# Estimates from a network trained on simulations for known or invented materials (not simulated directly)

ML-r²SCAN run on PtPd₂Cr (space group P4/mmm) finished: TD derived from the average phonon frequency = 280 K
ML-r²SCAN run on RhCrV₆ (space group Cmmm) finished: TD derived from the average phonon frequency = 423 K
ML-r²SCAN run on MoCuSi (space group F-43m) finished: TD derived from the average phonon frequency = 435 K
ML-r²SCAN run on AuCl₃ (gold(III) chloride) (space group Cmcm) finished: TD derived from the average phonon frequency = 321 K
ML-r²SCAN run on InLiLa₂Te₅ (space group Cmc2₁) finished: TD derived from the average phonon frequency = 219 K
ML-r²SCAN run on Al₅C₃N (space group P6₃mc) finished: TD derived from the average phonon frequency = 928 K
ML-r²SCAN run on BiCrF6 (space group P-1) finished: TD derived from the average phonon frequency = 516 K
ML-r2SCAN+U run on CaTeO₃ (calcium tellurite) (space group Pnma) finished: TD derived from the average phonon frequency = 606 K
ML-r²SCAN run on MgSrH₄ (space group Cmc2₁) finished: TD derived from the average phonon frequency = 1289 K
ML-r2SCAN+rVV10 run on AgCdAlSe3 (space group Cm) finished: TD derived from the average phonon frequency = 299 K
ML-r²SCAN run on Li4Mg2SiTe2 (space group P-3m1) finished: TD derived from the average phonon frequency = 414 K
ML-r2SCAN+rVV10 run on BaTeO₃ (barium tellurite) (space group Pnma) finished: TD derived from the average phonon frequency = 532 K
ML-r²SCAN run on GaCuMo (space group F4̄3m) finished: TD derived from the average phonon frequency = 358 K
ML-r2SCAN+rVV10 run on BeCdSe₂ (space group I4̄2d) finished: TD derived from the average phonon frequency = 414 K
ML-r²SCAN run on GaMg₂AgS₄ (space group I4̄2m) finished: TD derived from the average phonon frequency = 423 K
ML-r²SCAN run on LaGaOSe2 (space group Pca21) finished: TD derived from the average phonon frequency = 362 K
ML-r2SCAN+rVV10 run on Cs₂Te (cesium telluride) (space group Pnma) finished: TD derived from the average phonon frequency = 125 K
ML-r²SCAN run on Ag₅ScBa₂S₆ (space group C2/m) finished: TD derived from the average phonon frequency = 277 K
ML-r2SCAN+rVV10 run on Bi₂MnYS₈ (space group P3̄m1) finished: TD derived from the average phonon frequency = 348 K
ML-r2SCAN+U run on Co₃Li₅P₄F₃₂ (space group Cmmm) finished: TD derived from the average phonon frequency = 724 K
ML-r2SCAN+U run on AuSc₂NaO₇ (space group Fd3̄m) finished: TD derived from the average phonon frequency = 676 K
ML-r2SCAN+rVV10 run on InZnAgSe₃ (space group Cm) finished: TD derived from the average phonon frequency = 255 K
ML-r²SCAN run on AgCuMgCl₄ (space group Pbam) finished: TD derived from the average phonon frequency = 296 K
ML-r2SCAN+rVV10 run on MgHgCd2Se4 (space group C2/c) finished: TD derived from the average phonon frequency = 253 K
ML-r2SCAN+rVV10 run on Ag₂Y₂Te₃Se (space group Cm) finished: TD derived from the average phonon frequency = 199 K
ML-r²SCAN run on W₂Ca₃O₉ (space group P6₃/mmc) finished: TD derived from the average phonon frequency = 684 K
ML-r²SCAN run on Pb₃Ac₄Na₆O₁₅ (space group C2) finished: TD derived from the average phonon frequency = 479 K
ML-r2SCAN+rVV10 run on Cd₁₃Mg₄Sr₇As₁₆ (space group P1̄) finished: TD derived from the average phonon frequency = 247 K
ML-r2SCAN+rVV10 run on CuLa₂CsS₄ (space group Cmcm) finished: TD derived from the average phonon frequency = 301 K
ML-r²SCAN run on Mg2RhSb (space group F-43m) finished: TD derived from the average phonon frequency = 327 K
ML-r2SCAN+rVV10 run on CrSiS3 (space group P21/m) finished: TD derived from the average phonon frequency = 518 K
ML-r²SCAN run on Mn₄CaSr₃O₈ (space group P3m1) finished: TD derived from the average phonon frequency = 504 K